Output of a DFT surrogate (not calculations):

When Mg₂Ir₃Zn₃ (Amm2) is calculated with ML-r²SCAN, the θD is 320 K.

When Sr₄LaAg₅ (P4/mmm) is calculated with ML-r²SCAN, the reflectance at the dip is 38.1 %.

When LaCo2Sn (P63/mmc) is calculated with ML-r²SCAN, the stiffness coefficient c33 is 107 GPa.

When CsY₇S₈ (P-3m1) is calculated with ML-r2SCAN+rVV10, the best-axis ρλ is 17.3 ×10⁻¹⁶ Ω m².

We ran ML-r²SCAN on AcCrOTe₂ (C2/m) and found that its net spin moment is 0.475 μB per atom.

We ran ML-r²SCAN on Ca₃AlRhO₆ (R-3c) (at T = 300 K) and found that its median phonon mean free path for heat conduction is 13.4 nm.

When Mn2In2Cu11Ag3Pd2 (P-6m2) is calculated with ML-r²SCAN, the intensity reflection coefficient at 650 nm is 68.4 %.

We ran ML-r²SCAN on LiAgGeO₂ (Cm) and found that its atomization energy per atom is 4.20 eV atom⁻¹.

We ran ML-HSE06 on BaMnF₆ (R-3m) and found that its electronic zero-frequency reflectivity R(0) is 0.0535.

When Sr₃AlSb₃ (Cmce) is calculated with ML-r2SCAN+rVV10, the estimated minimum direct band gap with spin-orbit coupling is 0.64 eV.

When GdNi₂O₅ (Pbam) is calculated with ML-r2SCAN+U, the zero-point energy is 70.9 meV atom⁻¹.

We ran ML-r2SCAN+D3 on OsCl₃ (P6₃/mcm) and found that its lowest energy among non-FM spin configurations, referenced to FM is -2 meV per magnetic atom.

We ran ML-r2SCAN+rVV10 with HSE06 band edges on N on the S site (NS) in Ce₃MnGaS₇ (P6₃) (remark: further charges may be stable) and found that its charge-state transition level (0/-) under the CBM is 2.03 eV.

We ran ML-r²SCAN on Na₆MgCr₂HC₁₂N₁₃ (P-1) and found that its saturation magnetic polarisation Js is 0.073 T.

We ran ML-r²SCAN on Ba₃La₉Pt₄Au₁₂ (Cmmm) and found that its ħω_p,min is 2.30 eV.

When Cs3Ca2At2BrCl4 (P-3) is calculated with ML-r2SCAN with spin–orbit coupling, the SOC-induced valence-band spin splitting is 0.00 meV.